README: all listed values are machine-learned estimates of what the stated method would give and should not be cited as calculations or measurements. Some random noise has been added.

With ML-estimated DFT-HSE06, the binding energy (positive if they attract) (between neutral defects) for an interstitial nitrogen atom paired with an interstitial gold atom in zinc-blende Si0.5Ge0.5 (an ordered alloy) is 1.20 eV.
Modelling the Fe-Ag pair (Fe_Ge–Ag_i) in Ge with ML-estimated DFT-HSE06, one finds that the pairing energy for neutral defects (positive if bound) is about 1.4 eV.
Q: What is the ML-estimated DFT-HSE06 interstitial binding energy (relative to the existing neutral cluster and a distant neutral interstitial, positive if bound) for the complex formed when Mo at an interstitial site joins the vacancy-centred P4V cluster in diamond cubic silicon? A: 1.8 eV.
ML-estimated DFT-HSE06 E_b for neutral defects (energy cost of separating the pair) for a complex of substitutional N and interstitial Nb in Si: 1.79 eV.
For reference, the ML-estimated DFT-HSE06 incremental binding energy (separate cluster and interstitial minus the combined complex, all neutral) for Ge containing one Cu atom in an interstitial position attached to the vacancy-dopant cluster Mg2V is 1.7 eV.
As for an interstitial vanadium atom added to a complex of one vacancy and four Si on adjoining lattice sites in diamond-cubic Ge (Fd-3m) (remark: all defects neutral), the stepwise interstitial binding energy with ML-estimated DFT-HSE06 comes out at 3.84 eV.
What does ML-estimated DFT-HSE06 give for the sequential binding energy (energy with which the preformed neutral cluster holds one further neutral interstitial) of the Cu_i defect added to a single Se3V defect in diamond-cubic Ge? 2.2 eV.
The binding energy (positive if they attract) (between neutral defects) for Zn on Ge's site next to interstitial H in diamond-cubic Ge (Fd-3m), according to ML-estimated DFT-HSE06, is 1.4 eV.
As for a vacancy with two Mg on neighbouring lattice sites in elemental silicon-I after capturing an interstitial vanadium atom, the attachment energy (one extra neutral interstitial joining a neutral cluster, positive if bound) with ML-estimated DFT-HSE06 comes out at about 2.5 eV.
The ML-estimated DFT-HSE06 value of the binding energy of the complex (energy cost of separating the pair) for neutral defects for an iron interstitial defect neighboring chromium at a substitutional site in elemental silicon-I is about 2.03 eV.
Question: For a defect pair of vanadium in an interstitial position and zinc in an interstitial position in zincblende Si0.5Ge0.5 (F-43m, No. 216, atomically ordered alloy), what is the binding energy (positive if they attract) (between neutral defects) in ML-estimated DFT-HSE06? Answer: 0.8 eV.
Entry for the defect in Ge made by adding interstitial B to the vacancy-dopant cluster SV: ML-estimated DFT-HSE06 sequential binding energy (energy with which the preformed neutral cluster holds one further neutral interstitial) = about 4.1 eV.
